Neural-network predictions for known or invented materials (not simulated directly).

ML-DFT (r2SCAN) run on Ta₄Co₃P (No. 166) finished: G-modulus = 92 GPa